A fitted model's guesses for possibly hypothetical materials.

formula	space group	theory	remark	estimated band gap [eV]
BaErCuSe$_{3}$	Cmcm	ML-HSE06	4f levels left out	1.78